Task: estimate the ML-DFT (r2SCAN) result for Ge2B2O7 (F-43m, #216) (remark: without LO-TO splitting).
Answer: highest zone-center phonon 1264 cm-1